Formula; Functional; Remark; Elastic modulus (E) [GPa]
glassy Al0.08Te0.17Se0.75; ML-r2SCAN+rVV10; a learned potential made the glass; 15.4
amorphous Sr64Ge22N14 oxide; ML-r2SCAN+rVV10; a learned potential made the glass; 57